# Estimates from a network trained on simulations

Cu1 Ir1 Ta1 [Imm2] by ML-r2SCAN → unscreened free-carrier plasma energy ħω_p 5.0 eV
TiNbCo6Ir3Pd [P-62m] by ML-r2SCAN → unscreened free-carrier plasma energy ħω_p 3.1 eV
Au4 Ba2 Cu1 Si3 [P-4m2] by ML-r2SCAN → unscreened free-carrier plasma energy ħω_p 4.3 eV
Mg8InSb2 [Immm] by ML-r2SCAN → unscreened free-carrier plasma energy ħω_p 4.5 eV